Rough figures, taken from calculations and perturbed at random.

Evaluating the conduction band offset of In₀.₁₂₅Al₀.₈₇₅As₀.₃₇₅Sb₀.₆₂₅ with respect to AlSb for the AlSb/In₀.₁₂₅Al₀.₈₇₅As₀.₃₇₅Sb₀.₆₂₅ interface on GaSb(001) with approximate HSE06+SOC gives about 0.04 eV.
Using approximate r2SCAN+rVV10 with HSE06 band edges, we find that the valence band offset of PtSSe with respect to MoSSe for 1L-MoSSe/1L-PtSSe (remark: this method failed a lab check: barrier for holes) is 0.39 eV.
According to approximate r2SCAN+rVV10 with HSE06 band edges, the valence band offset of Sb₂Se₃ with respect to YPtSb for an orthorhombic Sb₂Se₃(100)/half-Heusler YPtSb(110) stack equals about -1.36 eV.
Property: peak energy of the highest guest-atom jump; system: migration of the Sc_Zr–V_Zr pair in monoclinic ZrO₂ (-5 charge state) (remark: The guest and the vacancy have formal charges of one sign, so they may repel, and be kept together only by the definition); approximate HSE value: 2.0 eV.
At the approximate HSE level, the 3D migration barrier for S hopping between interstitial positions in 3C-SiC (neutral) (remark: r2SCAN's barrier changed by +0.32 eV from the smaller supercell to the larger, so it may not be converged in the cell's size) is 1.67 eV.
Here the peak energy of the highest guest-atom jump for migration of the Zn_Ti–V_Ti pair in C54 TiSi₂ is given by approximate r²SCAN as about 2.38 eV.
The valence band offset of GaAs₀.₃₇₅P₀.₅Sb₀.₁₂₅ with respect to GaAs₀.₅P₀.₅ obtained with approximate HSE06+SOC for the GaAs₀.₃₇₅P₀.₅Sb₀.₁₂₅/GaAs₀.₅P₀.₅ interface on AlP(001) is 0.02 eV.
Approximate r²SCAN rigid work of separation for a crystalline Ta₃AlC₄/Al₂O₃ gate stack, with 4.5 O/nm² at the interface (remark: a learned potential made the glass): about 2.56 J/m2.
[approximate HSE] The pairing energy (neutral defects, > 0 is attractive) for a Mg-for-Hf substitution complexed with a S-for-O substitution in monoclinic HfO₂ is 3.00 eV.
The approximate r2SCAN+rVV10 with HSE06 band edges valence band offset of CaGeN₂ with respect to SrGa₄O₇ for I-42d CaGeN2(101) on C2/c SrGa4O7(100) is about 1.2 eV.
In the approximate r2SCAN with HSE06 band edges description of NbB deposited on H-terminated diamond(110) (remark: this method failed its lab check), the n-type barrier height is 3.7 eV.
Going by approximate HSE, the metastable (+/2+) CTL above the VBM for F on O's site next to a vacancy of O in rutile GeO2 (P42/mnm) should be about 1.91 eV.
The short answer is that the approximate HSE migration barrier along [0 0 1] for Br hopping between interstitial positions in α-quartz GeO₂ (+1 charge state) is about 1.31 eV.
The approximate HSE data give the 2D migration barrier in the (1 0 0) plane for Ar hopping between interstitial positions in monoclinic HfO₂ (neutral) as 2.0 eV.
With exchange and correlation described by approximate r2SCAN (Ansatz, on a learned potential's structure, coarse mesh), the E_seg per defect for a (20-23) grain boundary in Ru with C in hole 3 and S for its roomy atom and its tight atom taken out is about -1.4 eV.
